Estimates for ideal, clean interfaces

## Ag (100) [Fm-3m] on top of SiC2N4 (110) [Pn-3m]
ML-predicted r²SCAN+rVV10 results
remark: this method failed a lab check: work of separation
work of separation (WoS): 0.44 J m-2

## R-3m As(0001) on Fm-3m KI(110)
ML-predicted r²SCAN+rVV10 results
remark: this method failed a lab check: work of separation
work of separation (WoS): 0.22 J m-2

## P6222 TaGe2(0001) on R-3m KSmS2(10-14)
ML-predicted r²SCAN+rVV10 results
remark: this method failed a lab check: work of separation
work of separation (WoS): 0.97 J m-2

## Ag (100) [Fm-3m] on top of PaAs (100) [Fm-3m]
ML-predicted r²SCAN+rVV10 results
work of separation (WoS): 1.79 J m-2

## In (001) [I4/mmm] on top of NaBr (110) [Fm-3m]
ML-predicted r²SCAN+rVV10 results
remark: this method failed a lab check: work of separation
work of separation (WoS): 0.27 J m-2

## Mg (10-10) [P63/mmc] on top of Ir (100) [Fm-3m]
ML-predicted r²SCAN+rVV10 results
work of separation (WoS): 4.51 J m-2

## Pm-3m LuMg(111) on P4/nmm BiOCl(001)
ML-predicted r²SCAN+rVV10 results
remark: this method failed a lab check: work of separation
work of separation (WoS): 0.93 J m-2

## ZnPdF6 (0001) [R-3] on top of MgTiO3 (0001) [R-3]
ML-predicted r²SCAN+rVV10 results
work of separation (WoS): 1.95 J m-2

## Fm-3m CaTe(100) on P3121 GeO2(10-11)
ML-predicted r²SCAN+rVV10 results
work of separation (WoS): 0.83 J m-2

## Nb5Se4 (100) [I4/m] on top of La2O2S (0001) [P-3m1]
ML-predicted r²SCAN+rVV10 results
remark: this method failed a lab check: work of separation
work of separation (WoS): 0.5 J m-2

## Tl (10-10) [P63/mmc] on top of Ti2AlN (0001) [P63/mmc]
ML-predicted r²SCAN+rVV10 results
work of separation (WoS): 2.39 J m-2

## Co (0001) [P63/mmc] on top of GaSb (111)A [F-43m]
ML-predicted r²SCAN+rVV10 results
remark: this method failed a lab check: work of separation
work of separation (WoS): 2.18 J m-2

## Al (001) on a RuO2 (110) substrate
ML-predicted r²SCAN+rVV10 results
remark: this method has passed no lab check, and failed one on pairs that react
interfacial cleavage energy: 3.83 J m-2

## MoSe2 (0001) [P63/mmc] on top of CaSe (100) [Fm-3m]
ML-predicted r²SCAN+rVV10 results
work of separation (WoS): 0.34 J m-2

## TiTc (100) [Pm-3m] on top of Pt (111) [Fm-3m]
ML-predicted r²SCAN+rVV10 results
work of separation (WoS): 5.3 J m-2

## P63/mmc Nb2GaC(10-10) on Pm-3m MgAu(110)
ML-predicted r²SCAN+rVV10 results
work of separation (WoS): 1.88 J m-2